ML estimates for known or invented materials:

crystal & method & Schottky barrier Φ_n [eV] \\
\hline
rock salt-type CaO (110)–Os (0001) interface & ML-r2SCAN+rVV10 with HSE06 band edges & 2.27 \\
Li-ended γ-LiAlO2-type LiAlO2 (101)–Ag (001) interface & ML-r2SCAN+rVV10 with HSE06 band edges & 2.90 \\